Properties predicted by machine learning for real and hypothetical materials (not simulated directly).

Cmcm YBO3(100) on Pna21 CdP2(100) / ML-r2SCAN+rVV10 with HSE06 band edges / band offset VBM(film) − VBM(substrate) -2.84 eV